# Approximate values from a learned model for materials that may not exist (not calculations)

Calculations on the junction between SrTiO3 and Ba0.5Pb0.5TiO3 on AgTa0.25Sb0.75O3(001) with an ML model of a dielectric-dependent hybrid with spin–orbit coupling (remark: this method failed a lab check) yield an electron barrier from the first layer into the second of -0.20 eV.